Estimated by a model fitted to DFT

With estimated r2SCAN, we obtain for diffusing Mn interstitials, q = +3 in ZrO2 [P42/nmc] (tetragonal) an energy barrier for diffusion (excluding formation) of 2.07 eV.
Calculations on the Si_O-Li_i pair in bromellite (BeO) with estimated HSE06 yield a binding energy for Si_O(-2) + Li_i(+1) → Si_O–Li_i(-1) of 2.46 eV.
Calculations on the C_N-Fe_B complex in bulk hexagonal BN with ML-predicted HSE06 yield a binding energy (positive if they attract) (between neutral defects) of 1.14 eV.
With ML-estimated HSE06, we obtain for the Si vacancy next to Sr occupying one Si site in diamond cubic Si [Fd-3m] a fixed-charge binding energy for Sr_Si(0) + v_Si(0) → Sr_Si–v_Si(0) of 4.2 eV.
Calculations on interstitial Ni in charge state +2 in zinc-blende ZnSe with ML-estimated HSE06 yield a migration barrier of 0.59 eV.
With ML-predicted HSE06, we obtain for the P_C substitutional defect as a nearest neighbour of Bi on the Si sublattice in 4H-SiC [P63mc] a fixed-charge binding energy for Bi_Si(-1) + P_C(+1) → Bi_Si–P_C(0) of 0.58 eV.
With surrogate HSE06, we obtain for a complex of arsenic on the oxygen site and a Zn_In substitution in bixbyite In2O3 a complex binding energy, As_O(0) + Zn_In(-1) → As_O–Zn_In(-1) of 0.86 eV.
Calculations on the Zr_Zn substitutional defect directly beside Mo occupying one Zn site in zinc-blende ZnS [F-43m] with surrogate HSE06 (remark: shallow levels aren't counted) yield a E_C − ε(+3/+2) of 2.4 eV.